Properties predicted by machine learning (not first-principles results):

[ML-r2SCAN with HSE06 band edges] SrLu2O4 [Pnma], Cl on O's site, in the growth that favours it most (remark: further charges may be stable): formation energy (charge +1, Fermi level at VBM) = -1.57 eV
[ML-r²SCAN] Y2Cu2ZrO4Se2 [I4/mmm]: Debye temperature = 385 K
[ML-r²SCAN] TaZr2C2 [Fddd]: reflectivity at 650 nm = 46.9 %
[ML-r²SCAN] NiNbAs [Pnma]: ratio of bulk to shear moduli (K/G) = 2.50
[ML-r2SCAN+U shifted to the HSE06 gap] Hg2La2O5 [P42/m]: theoretical maximum power conversion efficiency of a 0.5 μm thick solar cell from direct absorption = 1.9 %
[ML-r2SCAN+rVV10] CaSn2S5 [P-1]: spin-orbit-corrected cohesive energy E_coh = 3.92 eV per atom
[ML-r2SCAN shifted to the HSE06 gap] Ca2PbO8H8 [P21/c]: birefringence Δn at long wavelengths = 0.0254
[ML-r²SCAN] Na4V2O7 [C2/m]: E_CB2 − E_CB1 = 0.03 eV
[ML-r2SCAN+rVV10] tetragonal Hf2Si(101)/cubic FeS2(100) interface: interface dipole (ID) = -1.09 eV
[ML-r²SCAN] Ta2ZrSe4 [C2/m]: Poisson's ratio ν = 0.261
[ML-r²SCAN] CuLa2BaO5 [Immm]: spontaneous magnetization = 0.003 T
[ML-r2SCAN+rVV10] amorphous B97H3 at 2.404 g/cm³ (remark: a learned potential made the glass): average distance between bonded atoms = 1.774 angstrom